* TiTcFeSb in F-43m, No. 216, at T = 300 K: ML-r²SCAN isotopically pure lattice thermal conductivity 21.9 W/(m K)
* VSi23O48 in P1, No. 1, at T = 300 K: ML-r²SCAN isotopically pure lattice thermal conductivity 2.76 W/(m K)
* Ag3AsS3 in R3c, at 300 K: ML-r²SCAN+rVV10 isotopically pure lattice thermal conductivity 0.47 W/(m K)
* AgZnGaSe3 in Cm, No. 8: ML-r²SCAN+rVV10 mean lattice thermal conductivity with one isotope of each element at 300 K by the Boltzmann equation in r2SCAN 1.92 W/(m K)